Surrogate-model predictions

{"compound": "fcc Th (111)/C15 ScNi₂ (111) interface", "method": "ML-r2SCAN+rVV10", "work of separation per unit area [J/m²]": 3.65}
{"compound": "C49 ZrSi₂ (010)/rhombohedral PdCoO₂ (011̄5) interface", "method": "ML-r2SCAN+rVV10", "work of separation per unit area [J/m²]": 4.39}